Learned estimates of DFT results (not first-principles results).

According to ML-r2SCAN, the (101̄4) facet of MgCO₃ (magnesium carbonate) in R3̄c, rhombohedral has a valence band maximum below the vacuum level of 7.16 eV.
At the ML-r2SCAN+U level, PaCo₂LaO₆ in R3̄, rhombohedral (at a temperature of 300 K) shows a phonon thermal conductivity of the isotopically pure crystal of 3.3 W/(m·K).
According to ML-HSE06, Ag₅Mg₅Sb in P3m1, trigonal has an estimated band gap Eg of 0.00 eV.
At the ML-r2SCAN+U level, Sr9Ni7O21 in P1 shows a CBM effective mass of 13.7 m₀.
According to ML-r2SCAN with HSE06 band edges, Ta2B on Ga2AsSb(001) (remark: this method failed a lab check) has an n-type barrier height of 0.12 eV.
At the ML-r2SCANh level, LaAlO₃ (lanthanum aluminate) in R3̄c, rhombohedral (remark: without LO-TO splitting) shows an ω_max(Γ) of 768 cm-1.
According to ML-DD-RSH-CAM, interstitial H in BiIn2Se4 in P4/nnc (remark: further charges may be stable) has a (-/0) acceptor level above the valence band of 1.81 eV.
At the ML-r2SCAN with hybrid band edges level, amorphous Zr0.8Dy0.2O1.16N0.5 on SiGe (remark: a learned potential made the glass; this method failed a lab check; 4f levels left out) shows an electron injection barrier of 1.11 eV.
At the ML-r2SCAN with HSE06's shift level, amorphous Zr48Si43Al9 oxynitride with 18% N (remark: a learned potential made the glass; this method failed a lab check) shows an estimated Eg (Tauc) of 4.21 eV.
At the ML model of the study of adsorption in HSE06 (starting from r2SCAN's structures) level, a CrAlSe₃(121) slab in Pnma, orthorhombic shows an OH adsorption energy (HSE06) of 0.16 eV.
According to ML-HSE06 with spin–orbit coupling, the junction between In₀.₃₁₂₅Al₀.₂₅Ga₀.₄₃₇₅As and In₀.₈₁₂₅Ga₀.₁₈₇₅P, strained to InP (001) (remark: this method failed a lab check) has a valence band step from In₀.₈₁₂₅Ga₀.₁₈₇₅P to In₀.₃₁₂₅Al₀.₂₅Ga₀.₄₃₇₅As of 0.31 eV.
According to ML-r2SCAN, neutral V_O in CaSrBaO₄ in R3̄m, rhombohedral (O-rich) has a defect formation energy of 0.79 eV.
According to an ML model of a dielectric-dependent hybrid with spin–orbit coupling, the junction between β-Al₀.₂₅Ga₁.₇₅O₃ and β-Ga₂O₃, strained to β-Ga₂O₃ (010) (remark: this method failed a lab check) has a conduction band step from β-Al₀.₂₅Ga₁.₇₅O₃ to β-Ga₂O₃ of -0.24 eV.
According to ML-HSE06 with spin–orbit coupling, the junction between In₀.₁₈₇₅Al₀.₅Ga₀.₃₁₂₅As₀.₄₃₇₅Sb₀.₅₆₂₅ and Al₀.₃₇₅Ga₀.₆₂₅As₀.₆₂₅Sb₀.₃₇₅, strained to InAs (001) (remark: this method failed a lab check) has a valence band step from Al₀.₃₇₅Ga₀.₆₂₅As₀.₆₂₅Sb₀.₃₇₅ to In₀.₁₈₇₅Al₀.₅Ga₀.₃₁₂₅As₀.₄₃₇₅Sb₀.₅₆₂₅ of -0.09 eV.
According to ML-r2SCAN, Al₂₃Ni₆Zr₄ in C2/m, monoclinic has a ħω_p of 2.84 eV.
According to ML-r2SCAN, SnRuSi₂As₅ in P4mm, tetragonal has a bulk resistivity at room temperature of 52 micro-ohm cm.
At the ML-r2SCAN level, AgCd(CO3)F in P-6c2 (remark: without LO-TO splitting) shows an ω_max(Γ) of 1473 cm-1.
According to ML-r2SCAN, Pa2Hg2PdO4F10 in C2/m has a CBM effective mass of 4.1 m₀.
According to ML-r2SCAN on a learned potential's paths, Mn vacancy (Vac_Mn) diffusion in VMnO₄ in C2/m, monoclinic (ion charge: 3, path: the easiest) has a migration barrier of 1.42 eV.
According to ML-r2SCAN+rVV10, the Pd(110)–monolayer SnSe₂ interface has a rigid work of separation of 2.33 J/m².
At the ML-r2SCAN level, AgRbCO₃ in Ibca, orthorhombic shows a valence-band hole effective mass of 3.4 m₀.
According to ML-r2SCAN+rVV10 with HSE06 band edges, wurtzite-type AlN(101̄0) covered by Pd(001) has an n-type barrier height of 3.61 eV.
At the ML-r2SCAN level, PaWSn in F-43m shows a compression modulus of 137 GPa.
According to ML-r2SCAN with HSE06's shift, glassy hafnium silicon oxynitride (Si/(Hf+Si) = 0.39, N/(N+O) = 0.64) (remark: a learned potential made the glass; this method failed a lab check) has an estimated Eg (Tauc) of 3.49 eV.